Estimated by a model fitted to DFT

{"compound": "orthorhombic Ir₂Si(010)/orthorhombic NbB(010) interface", "method": "surrogate r2SCAN+rVV10", "work per unit area to separate the interface into two free surfaces [J/m²]": 5.24}
{"compound": "cubic Cu₃Au(100)/L-Mg₂NF(001) interface", "method": "surrogate r2SCAN+rVV10", "remark": "this method failed a lab check: work of separation", "work per unit area to separate the interface into two free surfaces [J/m²]": 1.45}
{"compound": "bcc Na(111)/L12 CuAu₃(111) interface", "method": "surrogate r2SCAN+rVV10", "work per unit area to separate the interface into two free surfaces [J/m²]": 1.55}
{"compound": "P4/mmm TiAl(110) on Cmcm LaRh(001)", "method": "surrogate r2SCAN+rVV10", "work per unit area to separate the interface into two free surfaces [J/m²]": 2.66}
{"compound": "cubic YP(100)/hexagonal BaAg₅(101̄0) interface", "method": "surrogate r2SCAN+rVV10", "work per unit area to separate the interface into two free surfaces [J/m²]": 1.14}
{"compound": "P63/mmc Pt2Si3(0001) on Cmcm Zr3AlN(021)", "method": "surrogate r2SCAN+rVV10", "work per unit area to separate the interface into two free surfaces [J/m²]": 3.69}
{"compound": "tetragonal Ir₃Si(101)/trigonal Ti₃O(101̄0) interface", "method": "surrogate r2SCAN+rVV10", "work per unit area to separate the interface into two free surfaces [J/m²]": 4.88}
{"compound": "Im-3m Fe(110) on Fm-3m HfC(100)", "method": "surrogate r2SCAN+rVV10", "work per unit area to separate the interface into two free surfaces [J/m²]": 3.02}
{"compound": "hexagonal HfB₂(112̄0)/fcc Au(100) interface", "method": "surrogate r2SCAN+rVV10", "work per unit area to separate the interface into two free surfaces [J/m²]": 3.29}
{"compound": "chalcopyrite AgInTe₂(001)/cubic BAs(100) interface", "method": "surrogate r2SCAN+rVV10", "work per unit area to separate the interface into two free surfaces [J/m²]": 1.35}
{"compound": "Re(0001)/ReB₂(112̄0) interface", "method": "surrogate r2SCAN+rVV10", "remark": "this method has passed no lab check, and failed one on pairs that react", "reversible work per unit area to separate the interface into two free surfaces [J/m²]": 5.48}
{"compound": "rhombohedral Y₂C(101̄4)/rhombohedral Sb₂Te₂Se(0001) interface", "method": "surrogate r2SCAN+rVV10", "remark": "this method failed a lab check: work of separation", "work per unit area to separate the interface into two free surfaces [J/m²]": 1.89}
{"compound": "Pd(001)/Sc-terminated ScB₂(0001) interface", "method": "surrogate r2SCAN+rVV10", "remark": "this method has passed no lab check, and failed one on pairs that react", "reversible work per unit area to separate the interface into two free surfaces [J/m²]": 5.24}
{"compound": "MoSi2-type TaNi₂(112)/monoclinic MgV₂O₆(001) interface", "method": "surrogate r2SCAN+rVV10", "remark": "this method failed a lab check: work of separation", "work per unit area to separate the interface into two free surfaces [J/m²]": 2.63}
{"compound": "bcc Na(110)/cubic Rb₂Te(111) interface", "method": "surrogate r2SCAN+rVV10", "remark": "this method failed a lab check: work of separation", "work per unit area to separate the interface into two free surfaces [J/m²]": 0.17}
{"compound": "kagome CoSn(0001)/rhombohedral Bi₃Se₄(0001) interface", "method": "surrogate r2SCAN+rVV10", "work per unit area to separate the interface into two free surfaces [J/m²]": 1.58}